Throughout this document, values are a machine-learned model's estimates of what the named functional would produce, not calculations or measurements. Some random noise has been added.

Question: For Ni(111) on β-silicon nitride-type Si3N4(0001) with Cl at 0.33 monolayer coverage trapped beneath the film (remark: this method failed its lab check), what is the work of separation (relaxed, with the impurity staying on whichever surface gives the lower energy) in ML-r2SCAN+rVV10? Answer: 0.5 J/m2.
Result for an interstitial Hf atom sitting between the TiIr (relaxed from COD 1523519) film and the Si(110) surface (remark: an idealized interface), ML-r2SCAN level, energy of segregation (dopant at the optimal interface site minus dopant in the semiconductor): -2.6 eV.
This section concerns an interstitial B atom at the interface of Yb on Ge(110) (remark: an idealized interface), whose segregation energy in ML-r2SCAN is -3.1 eV.
With ML-r2SCAN+rVV10, the interfacial work of separation (both surfaces relaxed, impurity retained by the one that binds it more strongly) for La(001) on B-ended TiB2(0001) (aluminium diboride structure) with F at a coverage of 0.29 ML trapped beneath the film (remark: this method has passed no lab check, and failed one on pairs that react) is about 4.2 J/m².
Note on one Ti atom in an interstitial position and one Cr atom in an interstitial position side by side in bulk hexagonal BN: association energy (energy released on pairing, with all species neutral) with ML-HSE06 is 2.0 eV.
When SiGe, ordered as zinc blende (the real alloy is random) with one Zr atom in an interstitial position sitting right next to Au substituting for Ge (remark: all defects neutral) is treated with ML-HSE06, the binding energy is 1.81 eV.
Density functional theory with ML-r2SCAN puts the relaxed work of separation (cost per unit area of detaching the film, with the impurity on the more favourable face) for an interface holding an amount of H equivalent to 0.90 ML between Os(0001) and rutile-type TiO2(100) (remark: not checked against measurements) at 0.3 J/m2.
The ML-HSE06 complex binding energy (sum of the two neutral formation energies minus that of the neutral pair) for a defect pair in silicon with an extra Fe atom between lattice sites next to a substitutional Cr atom is 1.7 eV.
Turning to Ru(0001) on MgO(110) (rock salt structure) with 7.2 B atoms per square nanometre trapped beneath the film (remark: this method failed a lab check: a work of adhesion's change between two substrates), the ML-r2SCAN+rVV10 relaxed work of adhesion amounts to about 3.46 J/m2.
